Machine-learning estimates, not calculations

{"formula": "P63/mmc NbSe2(0001) on Fm-3m ThN(110)", "xc": "estimated r2SCAN+rVV10", "W_sep [J m⁻²]": 2.2}
{"formula": "Mo2C (101) on a W2C (101) substrate", "xc": "estimated r2SCAN+rVV10", "W_sep [J m⁻²]": 6.9}
{"formula": "Ta2N (0001) on a Cr3C (010) substrate", "xc": "estimated r2SCAN+rVV10", "W_sep [J m⁻²]": 6.5}
{"formula": "TmAu (110) on a ZnGa2O4 (110) substrate", "xc": "estimated r2SCAN+rVV10", "remark": "this method failed a lab check: work of separation", "W_sep [J m⁻²]": 2.5}
{"formula": "SmSI (0001) on a Th2N2Te (101) substrate", "xc": "estimated r2SCAN+rVV10", "W_sep [J m⁻²]": 0.5}
{"formula": "cubic ZnS (110) on an Ag2O (110) substrate", "xc": "estimated r2SCAN+rVV10", "W_sep [J m⁻²]": 1.1}
{"formula": "NdPt2 (111) on a CdTe (100) substrate", "xc": "estimated r2SCAN+rVV10", "remark": "this method failed a lab check: work of separation", "W_sep [J m⁻²]": 1.8}
{"formula": "I41/amd Mo2N(001) on Fm-3m ThGe(100)", "xc": "estimated r2SCAN+rVV10", "W_sep [J m⁻²]": 3.6}
{"formula": "Y (0001) on TaN (11−20) (ε-TaN type)", "xc": "estimated r2SCAN+rVV10", "remark": "this method has passed no lab check, and failed one on pairs that react", "W_sep [J m⁻²]": 3.4}
{"formula": "Zr3AlN (021) on a HoN (100) substrate", "xc": "estimated r2SCAN+rVV10", "remark": "this method failed a lab check: work of separation", "W_sep [J m⁻²]": 2.5}
{"formula": "Fm-3m HoAs(100) on R-3m RbYS2(0001)", "xc": "estimated r2SCAN+rVV10", "remark": "this method failed a lab check: work of separation", "W_sep [J m⁻²]": 0.2}
{"formula": "Li (110) on a BaF2 (110) substrate", "xc": "estimated r2SCAN+rVV10", "remark": "this method failed a lab check: work of separation", "W_sep [J m⁻²]": 0.7}
{"formula": "Fm-3m NdSe(100) on Cmcm KCuO2(010)", "xc": "estimated r2SCAN+rVV10", "remark": "this method failed a lab check: work of separation", "W_sep [J m⁻²]": 1.7}
{"formula": "TbZn (111) on a Ti3InN (111) substrate", "xc": "estimated r2SCAN+rVV10", "W_sep [J m⁻²]": 2.9}
{"formula": "PaAs (100) on a HoTe (100) substrate", "xc": "estimated r2SCAN+rVV10", "W_sep [J m⁻²]": 1.1}
{"formula": "cubic LaAlO3 (110) on a Ca3AsN (100) substrate", "xc": "estimated r2SCAN+rVV10", "W_sep [J m⁻²]": 1.1}
{"formula": "Ca (001) on TaN (001) (rock salt type)", "xc": "estimated r2SCAN+rVV10", "remark": "this method has passed no lab check, and failed one on pairs that react", "W_sep [J m⁻²]": 1.5}
{"formula": "Pnma Pt2Ge3(100) on I41/amd YPO4(100)", "xc": "estimated r2SCAN+rVV10", "remark": "this method failed a lab check: work of separation", "W_sep [J m⁻²]": 0.7}
{"formula": "ZrSi2 (010) on a La2BiO2 (101) substrate", "xc": "estimated r2SCAN+rVV10", "W_sep [J m⁻²]": 1.9}
{"formula": "V3Sb (111) on a BAs (111)B substrate", "xc": "estimated r2SCAN+rVV10", "remark": "this method failed a lab check: work of separation", "W_sep [J m⁻²]": 3.6}
{"formula": "ZnGa2Se4 (100) on an AgAuF4 (100) substrate", "xc": "estimated r2SCAN+rVV10", "W_sep [J m⁻²]": 1}
{"formula": "Sr (001) on molybdenum disilicide-type WSi2 (001)", "xc": "estimated r2SCAN+rVV10", "remark": "this method has passed no lab check, and failed one on pairs that react", "W_sep [J m⁻²]": 2.2}
{"formula": "Ti5Se4 (100) on a PdAs2 (110) substrate", "xc": "estimated r2SCAN+rVV10", "W_sep [J m⁻²]": 1.1}
{"formula": "SrPd5 (0001) on a MgPdF6 (01-12) substrate", "xc": "estimated r2SCAN+rVV10", "remark": "this method failed a lab check: work of separation", "W_sep [J m⁻²]": 2.7}
{"formula": "MnPt (001) on a CdZnTe2 (001) [zincblende (100)] substrate", "xc": "estimated r2SCAN+rVV10", "remark": "this method failed a lab check: work of separation", "W_sep [J m⁻²]": 1.7}
{"formula": "LaPb3 (100) on a CuCl (110) substrate", "xc": "estimated r2SCAN+rVV10", "remark": "this method failed a lab check: work of separation", "W_sep [J m⁻²]": 0.9}
{"formula": "PrMg (110) on an YScO3 (001) substrate", "xc": "estimated r2SCAN+rVV10", "remark": "this method failed a lab check: work of separation", "W_sep [J m⁻²]": 1.8}
{"formula": "Nb3Si (100) on a Ti2AlN (0001) substrate", "xc": "estimated r2SCAN+rVV10", "W_sep [J m⁻²]": 4.1}
{"formula": "WSi2 (110) on a CdTe (111)A substrate", "xc": "estimated r2SCAN+rVV10", "remark": "this method failed a lab check: work of separation", "W_sep [J m⁻²]": 1.3}
{"formula": "NbRh3 (100) on a Ti5Si3 (0001) substrate", "xc": "estimated r2SCAN+rVV10", "W_sep [J m⁻²]": 4.7}
{"formula": "TiGa3 (101) on a RbBr (100) substrate", "xc": "estimated r2SCAN+rVV10", "remark": "this method failed a lab check: work of separation", "W_sep [J m⁻²]": 0.4}
{"formula": "Rh(111) on Pd-ended PdCoO2(0001) (delafossite structure)", "xc": "estimated r2SCAN+rVV10", "remark": "this method has passed no lab check, and failed one on pairs that react", "W_sep [J m⁻²]": 4.7}